Surrogate-model predictions

1. GaN in P63mc, S migration by the interstitial mechanism, wurtzite, charge +2: ML-predicted r2SCAN migration energy 1.28 eV
2. tetragonal ZrO2, C_O bound to a nearest-neighbour O vacancy with charge +2: surrogate r2SCAN activation energy for migration 1.41 eV
3. LaAlO3 in R-3c, molybdenum migration by the interstitial mechanism, rhombohedral, charge +3: estimated r2SCAN migration barrier 2.06 eV
4. HfO2, Co on interstitial sites in charge state +2, polar orthorhombic: ML-predicted HSE06 migration enthalpy 2.76 eV
5. indium phosphide in F-43m, diffusion of interstitial vanadium, zinc-blende, net charge +4: ML-HSE migration barrier 1.95 eV
6. SiC, substitutional Fe on the Si sublattice diffusing with a Si vacancy in charge state +2, 4H: ML-predicted r2SCAN migration barrier 5.86 eV
7. germanium, interstitial Co carrying total charge 0: ML-r2SCAN migration energy 0.18 eV
8. BN in P63/mmc, Co in interstitial configuration in charge state 0, hexagonal: surrogate r2SCAN long-range migration barrier 0.14 eV
9. Si in Fd-3m, vacancy-assisted Cr on Si sites (with V_Si) in the +3 charge state, diamond-cubic: estimated HSE06 migration enthalpy 1.96 eV
10. Au in Fm-3m, interstitially diffusing F, fcc: surrogate r2SCAN migration barrier 0.31 eV
11. ZnTe, diffusing Al interstitials in charge state +1, zinc-blende: ML-HSE06 long-range migration barrier 1 eV
12. TiO2, F on interstitial sites with charge +1, anatase: estimated HSE06 migration energy 2 eV
13. litharge-type SnO, interstitially diffusing Cr [+1]: surrogate r2SCAN migration barrier 0.63 eV
14. GaSb in F-43m, interstitial O atoms with charge -2, zinc-blende: ML-estimated r2SCAN activation energy for migration 1.6 eV
15. BAs in F-43m, interstitial Au diffusion, zinc-blende, charge -1: estimated r2SCAN migration enthalpy 1.22 eV
16. CaF2 in Fm-3m, -2 state of Ba_Ca bound to a nearest-neighbour Ca vacancy, fluorite-type: ML-HSE06 diffusion barrier 2.6 eV
17. AlN, +2 state of the interstitial Mn atom, wurtzite: ML-predicted r2SCAN diffusion barrier 2.06 eV
18. wurtzite ZnO, mobile interstitial Pd in charge state +2: ML-estimated r2SCAN diffusion barrier 1.03 eV
19. MoS2 in P63/mmc, Ta migration by the interstitial mechanism, bulk 2H, charge +3: ML-estimated r2SCAN activation energy for migration 1.57 eV
20. SnO2 in P42/mnm, interstitially diffusing Ge carrying total charge +2, rutile: ML-predicted r2SCAN long-range migration barrier 1.05 eV
21. YOF in R-3m, diffusing As interstitials with charge -1, rhombohedral: ML-estimated r2SCAN energy barrier for diffusion (excluding formation) 1.19 eV
22. quartz-type GeO2, Mo on interstitial sites with charge +2: ML-estimated r2SCAN migration barrier 1.16 eV
23. zinc-blende AlAs, diffusing Sb interstitials [-1]: surrogate r2SCAN rate-limiting migration barrier 0.89 eV
24. La2O3, +3 state of interstitially diffusing Br, hexagonal: ML-r2SCAN migration enthalpy 1.63 eV